Properties predicted by machine learning for materials that may not exist (not first-principles results)

When tetragonal ZrO2(101) deposited on tetragonal CuInS2(101) is calculated with ML-r²SCAN+rVV10 with HSE06 band edges, the ΔEv (ZrO2 relative to CuInS2) is -3.02 eV. When monoclinic PbTi3O7(100) deposited on cubic Ag2O(100) is calculated with ML-r²SCAN+rVV10 with HSE06 band edges, the ΔEv (PbTi3O7 relative to Ag2O) is -0.63 eV. We ran ML-r²SCAN+rVV10 with HSE06 band edges on tetragonal LaCuOS(102) deposited on orthorhombic AlInN2(010) [wurtzite (10-10)] and found that its ΔEv (LaCuOS relative to AlInN2) is 1.01 eV. When pyrochlore La2Sn2O7(100) deposited on triclinic HfZrO4(001) [baddeleyite (001)] is calculated with ML-r²SCAN+rVV10 with HSE06 band edges, the ΔEv (La2Sn2O7 relative to HfZrO4) is 0.05 eV. We ran ML-r²SCAN+rVV10 with HSE06 band edges on trigonal SrMg2Bi2(0001) deposited on tetragonal ZnGeAs2(101) and found that its ΔEv (SrMg2Bi2 relative to ZnGeAs2) is 0.60 eV. When rock-salt MgO(100) deposited on orthorhombic Ta3N5(001) is calculated with ML-r²SCAN+rVV10 with HSE06 band edges, the ΔEv (MgO relative to Ta3N5) is -2.00 eV. When rhombohedral Bi2Se3(0001) deposited on cubic InP(111)A, fit 2 is calculated with ML-r²SCAN+rVV10 with HSE06 band edges, the ΔEv (Bi2Se3 relative to InP) is -0.74 eV. When cubic CdSe(110) deposited on cubic GaAs(110) is calculated with ML-r²SCAN+rVV10 with HSE06 band edges, the ΔEv (CdSe relative to GaAs) is -0.97 eV. We ran ML-r²SCAN+rVV10 with HSE06 band edges on trigonal MgCl2(0001) deposited on zinc-blende AlSb(111)B and found that its ΔEv (MgCl2 relative to AlSb) is -4.53 eV. We ran ML-r²SCAN+rVV10 with HSE06 band edges on ε-GaSe(0001) deposited on cubic CeO2(110), fit 2 and found that its ΔEv (GaSe relative to CeO2) is 0.62 eV. We ran ML-r²SCAN+rVV10 with HSE06 band edges on P-3m1 Sm2O2S(01-11) on I41/a CaWO4(001) (remark: 4f levels left out) and found that its ΔEv (Sm2O2S relative to CaWO4) is 2.42 eV. When cubic Ca3BiN(110) deposited on rhombohedral B6P(10-11) is calculated with ML-r²SCAN+rVV10 with HSE06 band edges, the ΔEv (Ca3BiN relative to B6P) is 2.20 eV. When orthorhombic MoO3(100) deposited on rhombohedral AlF3(10-14) is calculated with ML-r²SCAN+rVV10 with HSE06 band edges, the ΔEv (MoO3 relative to AlF3) is 2.56 eV. When brownmillerite Ba2In2O5(100) deposited on zircon-type HfSiO4(110) is calculated with ML-r²SCAN+rVV10 with HSE06 band edges, the ΔEv (Ba2In2O5 relative to HfSiO4) is 2.86 eV. We ran ML-r²SCAN+rVV10 with HSE06 band edges on orthorhombic LaGaO3(001) deposited on monoclinic HfSe3(001) and found that its ΔEv (LaGaO3 relative to HfSe3) is -1.37 eV. We ran ML-r²SCAN+rVV10 with HSE06 band edges on cubic Sc2O3(110) deposited on rhombohedral RbTmO2(10-14) (remark: 4f levels left out) and found that its ΔEv (Sc2O3 relative to RbTmO2) is -0.21 eV. We ran ML-r²SCAN+rVV10 with HSE06 band edges on Pm-3m KNiF3(100) on P42/mnm FeGa3(001) and found that its ΔEv (KNiF3 relative to FeGa3) is -3.15 eV. When F-43m AlAs(110) on Cmcm InI(010) is calculated with ML-r²SCAN+rVV10 with HSE06 band edges, the ΔEv (AlAs relative to InI) is -0.30 eV. We ran ML-r²SCAN+rVV10 with HSE06 band edges on cubic PbTe(110) deposited on trigonal Ac2O3(0001) and found that its ΔEv (PbTe relative to Ac2O3) is 1.74 eV. We ran ML-r²SCAN+rVV10 with HSE06 band edges on tetragonal HfO2(101) deposited on anti-Ruddlesden-Popper Ca4P2O(001) and found that its ΔEv (HfO2 relative to Ca4P2O) is -3.41 eV. When P-4m2 InGaSb2(100) [zincblende (110)] on Immm Rb2PtS2(011) is calculated with ML-r²SCAN+rVV10 with HSE06 band edges, the ΔEv (InGaSb2 relative to Rb2PtS2) is 0.56 eV. We ran ML-r²SCAN+rVV10 with HSE06 band edges on olivine-type Ca2GeO4(101) deposited on cubic CaO(100) and found that its ΔEv (Ca2GeO4 relative to CaO) is -1.14 eV. We ran ML-r²SCAN+rVV10 with HSE06 band edges on tetragonal HgI2(001) deposited on monoclinic Pb2O3(100) and found that its ΔEv (HgI2 relative to Pb2O3) is -0.12 eV. When F-43m BAs(111)B on Cmcm DyCl3(010) is calculated with ML-r²SCAN+rVV10 with HSE06 band edges (remark: 4f levels left out), the ΔEv (BAs relative to DyCl3) is 3.22 eV. When orthorhombic BaMgF4(010) deposited on ilmenite-type CaSnO3(01-12) is calculated with ML-r²SCAN+rVV10 with HSE06 band edges, the ΔEv (BaMgF4 relative to CaSnO3) is -2.90 eV. When MoSi2-type OsAl2(110) deposited on antifluorite Li2O(111) is calculated with ML-r²SCAN+rVV10 with HSE06 band edges, the ΔEv (OsAl2 relative to Li2O) is 1.94 eV. When tetragonal InGaP2(112) [zincblende (110)] deposited on tetragonal BaTe2(112) is calculated with ML-r²SCAN+rVV10 with HSE06 band edges, the ΔEv (InGaP2 relative to BaTe2) is -0.48 eV. When L-Mg2NF(001) deposited on tetragonal SnO2(110) is calculated with ML-r²SCAN+rVV10 with HSE06 band edges, the ΔEv (Mg2NF relative to SnO2) is 2.05 eV. When half-Heusler HoNiSb(110) deposited on orthorhombic La2TiO5(001) is calculated with ML-r²SCAN+rVV10 with HSE06 band edges (remark: 4f levels left out), the ΔEv (HoNiSb relative to La2TiO5) is 3.96 eV. When PbFCl-type LaSF(001) deposited on tetragonal BiOF(001) is calculated with ML-r²SCAN+rVV10 with HSE06 band edges, the ΔEv (LaSF relative to BiOF) is 1.69 eV. When cubic LiBr(100) deposited on rhombohedral Ga2O3(0001), fit 2 is calculated with ML-r²SCAN+rVV10 with HSE06 band edges, the ΔEv (LiBr relative to Ga2O3) is 1.00 eV. We ran ML-r²SCAN+rVV10 with HSE06 band edges on zinc-blende ZnTe(110) deposited on cubic RbCaF3(100) and found that its ΔEv (ZnTe relative to RbCaF3) is 4.37 eV.